Rough figures, taken from calculations and perturbed at random.

Note on the interface of In0.75Al0.1875Ga0.0625P with InP, (001) orientation, at the in-plane lattice constant of InP: E_c(InP) - E_c(In0.75Al0.1875Ga0.0625P) with approximate HSE06 + spin-orbit coupling is -0.39 eV.
The approximate HSE06 + spin-orbit coupling prediction for the shift in the Schottky barrier for electrons of Ga for Si in plane 2 (site 6, with 2 Ti and 4 Si as neighbours) at a contact of amorphous Ti0.50Si0.50 on Si, wide sample 3 is 0.11 eV.
For a system consisting of a Sb(0001) contact to monolayer PtSe2, the approximate r²SCAN+rVV10 energy per unit area to separate the interface into unrelaxed slabs is about 0.40 J m-2.
For Br in Ta at 650 K, the approximate r2SCAN solute segregation energy at the strongest trapping site is -2.52 eV.
Checked the approximate r²SCAN (VASP, relaxed) shift in the Schottky barrier for electrons for S for Ge in plane 3 (site 8, with 3 Ge and 1 Si as neighbours) at a contact of amorphous Ti0.50(Si,Ge)0.50 on Si0.5Ge0.5, wide sample 1 and got -0.51 eV.
We report the approximate r2SCAN ε(2+/4+) − E_v for a N vacancy defect paired with N-site O in beta-trisilicon tetranitride (remark: O_N–v_N(+4) may not be converged; at or just beyond a band edge in HSE06) as -1.2 eV.
Approximate r2SCAN upper-bound migration barrier for 3D percolation for diffusion of N-site P via N vacancies in hexagonal aluminium nitride (P63mc, hexagonal, wurtzite, q=+1): 4.9 eV.
For reference, the approximate HSE06 metastable ε(3−/2−) − E_v for O-site N paired with Hf-site Mg in ferroelectric orthorhombic hafnium dioxide is about 2.8 eV.
Density functional theory with approximate HSE06 puts the highest saddle-point energy for solute jumps for diffusion of Si-site Ga via Si vacancies in cubic elemental silicon (Fd-3m, cubic, diamond-cubic, q=-1, unpaired electrons: 2) at about 0.25 eV.
Note that the approximate r²SCAN+rVV10 with HSE06 band edges E_v(ZnS) - E_v(BaTiO3) for cubic ZnS(100) on top of orthorhombic perovskite BaTiO3(010) is 1.5 eV.
